1. Sb in R-3m, No. 166, dilute-limit Bi incorporation: ML-r²SCAN+rVV10 solution enthalpy referenced to the pure solute element 0.2 eV
2. Zr in P6_3/mmc, No. 194, dilute-limit Al incorporation: ML-r²SCAN solution enthalpy referenced to the pure solute element -0.8 eV
3. Rh in P6_3/mmc, No. 194, dilute-limit Ca incorporation: ML-r²SCAN solution enthalpy referenced to the pure solute element 0.4 eV
4. Re in P4_132, No. 213, dilute-limit Y incorporation: ML-r²SCAN solution enthalpy referenced to the pure solute element 2.1 eV
5. Ir in Im-3m, dilute Ca solute: ML-r²SCAN solution enthalpy referenced to the pure solute element 0.8 eV
6. bcc Ag, dilute-limit Nb incorporation: ML-r²SCAN solution enthalpy referenced to the pure solute element 1.8 eV
7. W in Pm-3n, No. 223, dilute-limit Al incorporation: ML-r²SCAN solution enthalpy referenced to the pure solute element 0.0 eV
8. Sn in I4_1/amd, No. 141, dilute-limit Ni incorporation: ML-r²SCAN solution enthalpy referenced to the pure solute element 0.6 eV
9. Ti in P63/mmc, dilute Hf solute: ML-r²SCAN solution enthalpy referenced to the pure solute element 0.2 eV
10. face-centered tetragonal In, dilute-limit Ge incorporation: ML-r²SCAN solution enthalpy referenced to the pure solute element 0.7 eV
11. La in P6_3/mmc, No. 194, dilute-limit Sn incorporation: ML-r²SCAN solution enthalpy referenced to the pure solute element -1.8 eV